Output of a DFT surrogate for known or invented materials:

| Crystal | Symmetry | Method | Poisson ratio (ν) |
|---|---|---|---|
| Mg5Au2C2 | P-1 | ML-r2SCAN+rVV10 | 0.31 |
| triclinic BaCaZn2AgAu | P1 | ML-r2SCAN | 0.37 |
| monoclinic Sr4Mn8AlSi3Sb4 | Cc | ML-r2SCAN | 0.22 |
| cubic Hf2IrPd | Fm-3m | ML-r2SCAN | 0.43 |
| orthorhombic La2PtAgGe4 | Amm2 | ML-r2SCAN | 0.31 |
| cubic Mn3IrSi | P213 | ML-r2SCAN | 0.27 |
| monoclinic Sc2PtAs | P21/m | ML-r2SCAN | 0.30 |
| orthorhombic AlSF | Amm2 | ML-r2SCAN+rVV10 | 0.29 |